Machine-learning estimates, not calculations

| Crystal | Functional | Remark | Result |
|---|---|---|---|
| La(111) on TiAl-ended Ti3AlC(111) (antiperovskite structure) | estimated r2SCAN+rVV10 | this method has passed no lab check, and failed one on pairs that react | reversible work per unit area to separate the interface into two free surfaces 2.52 J m⁻² |
| Li (100)/Co2MnGa (111) | estimated r2SCAN+rVV10 | - | work per unit area to separate the interface into two free surfaces 2.67 J m⁻² |
| Zr3O (0001)/ZrIr3 (100) | estimated r2SCAN+rVV10 | - | work per unit area to separate the interface into two free surfaces 6.44 J m⁻² |
| Pnma IrSi(011) on I4/mmm Pt2Si(101) | estimated r2SCAN+rVV10 | - | work per unit area to separate the interface into two free surfaces 2.55 J m⁻² |